Estimates from a network trained on simulations.

ML-r²SCAN run on AlInO4Zn(112) (Cmcm, #63) finished: ionisation energy = 6.47 eV
ML-r2SCAN, quasi-harmonic to first order run on C14H8N2Se (P21) finished: mean linear thermal expansion coefficient at 300 K from r2SCAN = 20.9 ×10⁻⁶ K⁻¹
ML-r2SCAN+U run on NbO6V2 (Pc, #7), neutral v_{V}, V-rich finished: energy of formation = 4.91 eV
ML-HSE06 + SOC run on Zn0.6875Cd0.3125Se/In0.625Al0.375P on AlAs0.6875Sb0.3125(001) (remark: this method failed a lab check) finished: Ev(first layer) - Ev(second layer) = -0.27 eV
ML-HSE run on B2HLiO4(102) (P21/c, #14), from the bulk band edges finished: ionisation energy = 8.48 eV
ML-r²SCAN run on Y3Cu4Zn4 (Immm) finished: unscreened plasma frequency = 4.64 eV
ML-r²SCAN run on a-HfO2–CdRh interface (remark: a learned potential made the glass) finished: work of separation with slabs frozen at the interface geometry = 0.85 J/m^2
ML-r2SCAN with HSE06 band edges run on Nb4N5 on O-terminated diamond(001) (remark: this method failed a lab check) finished: n-type barrier height = 3.27 eV
ML-r²SCAN run on ErNaO2 (R-3m, #166) finished: low-frequency dielectric constant = 13.3
ML-r²SCAN run on AlB3Be2La3 (R32, #155) finished: Drude plasma frequency calculated with r2SCAN = 3.07 eV
ML-r2SCAN with HSE06 band edges run on ordered Ga0.75Al0.25As (P-43m, #215), Mg_{Al} (remark: further charges may be stable) finished: (0/-) charge transition level above the VBM = 0.03 eV
ML-r2SCAN+rVV10, quasi-harmonic to first order run on Mg4MnSe5 (I-4, #82) finished: mean linear thermal expansion coefficient at 300 K from r2SCAN = 4.6 ×10⁻⁶ K⁻¹
ML-r2SCAN+rVV10 run on non-crystalline magnesium yttrium oxide (Mg0.62Y0.38O1.19) (remark: a learned potential made the glass) finished: Young's modulus of elasticity = 116 GPa
ML-r²SCAN run on VCoSi/BAs(110) Schottky contact finished: γ_int = 2.02 J/m^2
ML-HSE06 + SOC run on Al0.125Ga0.875As0.6875Sb0.3125/In0.3125Ga0.6875As on AlAs0.375P0.625(001) (remark: this method failed a lab check) finished: Ev(first layer) - Ev(second layer) = 0.30 eV
ML-r2SCAN on a learned potential's paths run on La2Pb3Sr3 (P63/mcm, #193), La vacancy (V_{La}) diffusion, path: the easiest finished: activation energy for migration = 1.31 eV